Estimated by a model fitted to DFT

Fd-3m LuRh2(110) on P6/mmm ThIr5(10-10) / surrogate r2SCAN+rVV10 / work of separation per unit area: 4 J/m^2
Fm-3m Cu(111) grown on P63/mmc Be(10-11) / surrogate r2SCAN+rVV10 / work of separation per unit area: 3.8 J/m^2
I41md NbAs(101) grown on R3m CsGeI3(11-20) / surrogate r2SCAN+rVV10 (remark: this method failed a lab check: work of separation) / work of separation per unit area: 0.6 J/m^2
C2/c BiVO4(110) on Pnma BaCO3(001) / surrogate r2SCAN+rVV10 / work of separation per unit area: 0.8 J/m^2
C2/m NbAs2(001) grown on Fm-3m NdTe(100) / surrogate r2SCAN+rVV10 / work of separation per unit area: 2 J/m^2
Pnma Pd3B(001) grown on F-43m SiC(110) / surrogate r2SCAN+rVV10 (remark: this method failed a lab check: work of separation) / work of separation per unit area: 3.4 J/m^2
Fm-3m TaN(100) grown on Fm-3m YN(100) / surrogate r2SCAN+rVV10 (remark: this method failed a lab check: work of separation) / work of separation per unit area: 1.3 J/m^2
Fd-3m ScNi2(111) grown on P-3m1 ZrTe2(0001) / surrogate r2SCAN+rVV10 / work of separation per unit area: 1.5 J/m^2
Pnma Ru2Si(001) grown on Fm-3m BaO(100) / surrogate r2SCAN+rVV10 (remark: this method failed a lab check: work of separation) / work of separation per unit area: 1.5 J/m^2
P213 PtAl(110) grown on R-3c AlF3(10-14) / surrogate r2SCAN+rVV10 (remark: this method failed a lab check: work of separation) / work of separation per unit area: 1.3 J/m^2
Fm-3m Li3Sb(110) grown on R-3m CuInO2(01-12) / surrogate r2SCAN+rVV10 / work of separation per unit area: 1 J/m^2
Pm-3m RuAl(110) grown on I-42d CuGaTe2(110) / surrogate r2SCAN+rVV10 (remark: this method failed a lab check: work of separation) / work of separation per unit area: 1.9 J/m^2